LiTaO₃(10−10) covered by K(110) by ML-r2SCAN+rVV10 with HSE06 band edges → Schottky barrier Φ_n 0.27 eV
BeO(10−10) covered by Cr(110) by ML-r2SCAN+rVV10 with HSE06 band edges → Schottky barrier Φ_n 4.99 eV
Y₂SiO₅(001) covered by Pt(111) by ML-r2SCAN+rVV10 with HSE06 band edges → Schottky barrier Φ_n 4.21 eV
Pd(111) on MgF2(110) (rutile structure) by ML-r2SCAN+rVV10 with HSE06 band edges → Schottky barrier Φ_n 3.52 eV
Pd(111) on Li2O(111) (antifluorite structure) by ML-r2SCAN+rVV10 with HSE06 band edges → Schottky barrier Φ_n 5.19 eV
Y₂Si₂O₇(110) covered by Al₃Sc(111) by ML-r2SCAN+rVV10 with HSE06 band edges → Schottky barrier Φ_n 1.95 eV
Ba(110) on BaWO4(001) (scheelite structure) by ML-r2SCAN+rVV10 with HSE06 band edges → Schottky barrier Φ_n 0.72 eV
Si₂N₂O(110) covered by Zn(0001) by ML-r2SCAN+rVV10 with HSE06 band edges → Schottky barrier Φ_n 4.07 eV